crystalline Ta3NbC4 on top of a-HfO2, with 7 interfacial O atoms per nm² by ML-DFT (r2SCAN) (remark: a learned potential made the glass; this method failed a lab check) => EWF 4.09 eV
Ca5AlIn2Au3 (R-3) by ML-DFT (r2SCAN) => electrical resistivity at 300 K 74 μΩ·cm
Ni5Cu2Zn6 (I-43m, cubic) by ML-DFT (r2SCAN) => bulk modulus 156 GPa
amorphous Ta2O5-HfO2-Al2O3 (molar ratio 64.7:31.9:3.4) by ML-DFT (r2SCAN) (remark: a learned potential made the glass) => static dielectric constant 17.7
KMnPO4·H2O (Pmn2_1, orthorhombic) by ML-r2SCAN+U => effective mass (holes) 15.0 m_e
BaIr4Se8 (C2/m, monoclinic), V_Se[0], Se-rich by ML-DFT (r2SCAN) => defect formation enthalpy ΔH_f 2.62 eV
AgMg2AcSe4(010) slab (Cm, monoclinic), from the bulk band edges by ML-hybrid DFT (HSE06) => valence band maximum below the vacuum level 5.49 eV
Al2CS (I-42d, tetragonal), Pd_Al by an ML model of the study of a defect (r2SCAN, against HSE06's band edges, with one trapped carrier's self-interaction removed) (remark: further charges may be stable) => formation energy of the defect with the Fermi level at mid-gap, under growth conditions that favour it 4.13 eV
BaCa2MnCd3S7 (C2) by ML-DFT (r2SCAN) => isotope-pure κ_ph at room temperature, averaged over directions (BTE, r2SCAN) 1.30 W m-1 K-1
LaMnO4 (P21/c) by ML-r2SCAN+U and HSE06 => static dielectric constant ε_0 17.7
LuAlO3 (P3), (10-12) surface by ML-DFT (r2SCAN) => valence band maximum below the vacuum level 6.20 eV
Ru3Sb on amorphous ZrO2 by ML-DFT (r2SCAN) (remark: a learned potential made the glass) => unrelaxed interfacial separation energy per unit area 0.55 J m-2